Machine-learning estimates, not calculations

## Im3̄m Li(111) covered by P6₃/mmc Nd(0001)
ML-estimated r²SCAN+rVV10 results
work of separation: 1.3 J/m²

## Fm3̄m Co₂FeAl(100) covered by P4/mbm Nb₃B₂(100)
ML-estimated r²SCAN+rVV10 results
work of separation: 4.9 J/m²

## P6₃mc CdBr₂(0001) covered by I4̄2d CdSnP₂(110)
ML-estimated r²SCAN+rVV10 results
work of separation: 0.2 J/m²

## I4̄2d AgInSe₂(101) covered by C2/m Nb₆C₅(110)
ML-estimated r²SCAN+rVV10 results
remark: this method failed a lab check: work of separation
work of separation: 2.3 J/m²

## P6₃/mmc TaS₂(0001) covered by Pnma Cr₃C₂(100)
ML-estimated r²SCAN+rVV10 results
work of separation: 2.5 J/m²

## P4/nmm SnO(001) covered by P3̄m1 Sm₂O₂S(011̄1)
ML-estimated r²SCAN+rVV10 results
work of separation: 0.4 J/m²

## Pm3̄n V₃Si(100) covered by Fd3̄m YRh₂(100)
ML-estimated r²SCAN+rVV10 results
work of separation: 4.5 J/m²

## Pm3̄m MgAg(110) covered by I4/mmm WSi₂(101)
ML-estimated r²SCAN+rVV10 results
work of separation: 2.3 J/m²

## P4/nmm SrHBr(001) covered by P4₂/mnm MgSb₂O₆(100)
ML-estimated r²SCAN+rVV10 results
work of separation: 0.3 J/m²

## P4₂/mnm MnF₂(100) covered by Cmcm NiB(110)
ML-estimated r²SCAN+rVV10 results
remark: this method failed a lab check: work of separation
work of separation: 0.7 J/m²

## P63/mcm Zr5Si3(10-10) on Pnma CaTiO3(100)
ML-estimated r²SCAN+rVV10 results
remark: this method failed a lab check: work of separation
work of separation: 2.4 J/m²

## P6/mmm YSi₂(112̄0) covered by P6₃/mcm Hf₅Al₃N(0001)
ML-estimated r²SCAN+rVV10 results
work of separation: 3.1 J/m²

## Fm3̄m Mg₂Sn(111) covered by Pnna SnWO₄(010)
ML-estimated r²SCAN+rVV10 results
work of separation: 0.8 J/m²

## Fm3̄m Co₂MnSi(111) covered by Pnma NiGe(101)
ML-estimated r²SCAN+rVV10 results
work of separation: 4.1 J/m²

## P2/c MgWO₄(010) covered by Pm3̄m ScPt(110)
ML-estimated r²SCAN+rVV10 results
remark: this method failed a lab check: work of separation
work of separation: 1.1 J/m²

## Fd3̄m C(110) covered by P6₃/mmc MoTe₂(0001)
ML-estimated r²SCAN+rVV10 results
work of separation: 0.4 J/m²

## P3̄m1 CaZn₂P₂(0001) covered by F4̄3m AlAs(111)A
ML-estimated r²SCAN+rVV10 results
work of separation: 1.3 J/m²

## Pm-3m NdCd(100) on R-3m NaTmS2(10-14)
ML-estimated r²SCAN+rVV10 results
remark: this method failed a lab check: work of separation
work of separation: 1.8 J/m²

## I4₁/amd BaCu₂O₂(100) covered by R3̄m Sb₂Te₂Se(0001)
ML-estimated r²SCAN+rVV10 results
work of separation: 0.6 J/m²

## Fm3̄m CaO(100) covered by P1̄ HfZrO₄(001) [baddeleyite (001)]
ML-estimated r²SCAN+rVV10 results
work of separation: 1.3 J/m²

## Cmcm YSi(001) covered by Pm3̄m HoHg(111)
ML-estimated r²SCAN+rVV10 results
work of separation: 2 J/m²

## P6₃/mmc Ho(101̄1) covered by Pnma IrGe(001)
ML-estimated r²SCAN+rVV10 results
work of separation: 3.8 J/m²

## β-YF3-structured YF₃(010) covered by Cu(001)
ML-estimated r²SCAN+rVV10 results
remark: this method failed a lab check: a work of adhesion's change between two substrates
work of separation: 0.4 J/m²

## P4₂/mnm TiO₂(100) covered by Fm3̄m NdTe(100)
ML-estimated r²SCAN+rVV10 results
remark: this method failed a lab check: work of separation
work of separation: 1.3 J/m²

## R3̄m MoB₂(101̄4) covered by Cmcm CaAg(010)
ML-estimated r²SCAN+rVV10 results
work of separation: 2 J/m²

## R3̄m LiPb(101̄1) covered by Pm3̄m FeCo(110)
ML-estimated r²SCAN+rVV10 results
work of separation: 2.1 J/m²

## Mg-terminated cubic perovskite-structured KMgF₃(001) covered by In(101)
ML-estimated r²SCAN+rVV10 results
remark: this method failed a lab check: a work of adhesion's change between two substrates
work of separation: 0.3 J/m²

## P3̄m1 Sc₂C(0001) covered by Pa3̄ PdAs₂(110)
ML-estimated r²SCAN+rVV10 results
work of separation: 3 J/m²

## F4̄3m CuI(110) covered by I4̄2m Cu₂CdSiTe₄(001)
ML-estimated r²SCAN+rVV10 results
work of separation: 0.2 J/m²

## R3̄ MgPSe₃(0001) covered by P6₃/mmc Sc₂O₂S(0001)
ML-estimated r²SCAN+rVV10 results
work of separation: 0.4 J/m²

## bismite-structured Bi₂O₃(010) covered by Zr(0001)
ML-estimated r²SCAN+rVV10 results
remark: this method failed a lab check: a work of adhesion's change between two substrates
work of separation: 3.6 J/m²

## R3̄m NaLuS₂(101̄4) covered by I4/mmm In(110)
ML-estimated r²SCAN+rVV10 results
remark: this method failed a lab check: work of separation
work of separation: 0.5 J/m²